# Predictions of a model fitted to DFT for known or invented materials (not simulated directly)

ML-r2SCAN + SOC run on monoclinic MoSc8Si7O28 (Cm) finished: r2SCAN gap with the coupling = 1.60 eV
ML-r2SCAN + SOC run on cubic Cu4TiPo4 (P-43m) finished: r2SCAN gap with the coupling = 0.55 eV
ML-r2SCAN + SOC run on orthorhombic GaBiO3 (Pnma) finished: r2SCAN gap with the coupling = 2.72 eV
ML-r2SCAN + SOC run on tetragonal Ga2Zn2Be2Te5 (P4mm) finished: r2SCAN gap with the coupling = 0.44 eV
ML-r2SCAN + SOC run on ZnAsF5 (P21/c) finished: r2SCAN gap with the coupling = 5.17 eV
ML-r2SCAN + SOC run on trigonal LaCdYS4 (P31c) finished: r2SCAN gap with the coupling = 2.33 eV
ML-r2SCAN + SOC run on monoclinic Y2SiO5 (C2/c) finished: r2SCAN gap with the coupling = 5.45 eV
ML-r2SCAN + SOC run on orthorhombic ThNaTlO3 (Cmcm) finished: r2SCAN gap with the coupling = 2.55 eV
ML-r2SCAN + SOC run on rhombohedral TlNaB2Cl8 (R-3) finished: r2SCAN gap with the coupling = 5.37 eV
ML-r2SCAN + SOC run on monoclinic Hf3O7 (C2/m) finished: r2SCAN gap with the coupling = 3.89 eV
ML-r2SCAN + SOC run on tetragonal NbLi2CsO4 (I-42m) finished: r2SCAN gap with the coupling = 5.25 eV
ML-r2SCAN + SOC run on trigonal Nb2PdBa3O9 (P-3m1) finished: r2SCAN gap with the coupling = 1.56 eV